Machine-learning estimates for real and hypothetical materials:

At the ML-r2SCAN meta-GGA level, GaPdNi$_{3}$La (P2/m) shows a DOS at the Fermi level of 0.517 per eV per atom.